ML-r²SCAN gives amorphous Si48La46Ti6 oxide (remark: a learned potential made the glass) a per-atom formation energy of -3.36 eV/atom.
ML-r²SCAN predicts that SrZnSi in P6<sub>3</sub>/mmc has an electron-phonon resistivity at 300 K of 69 μΩ cm.
ML-r²SCAN+rVV10 gives an AgH<sub>11</sub>C<sub>15</sub>N<sub>2</sub>(010) slab in P-1 an ionization energy of 4.79 eV.
ML-r²SCAN gives K<sub>2</sub>InSi<sub>4</sub>O<sub>10</sub>(OH) in P2<sub>1</sub>/m (remark: without LO-TO splitting) a top zone-centre optical mode of 2782 cm⁻¹.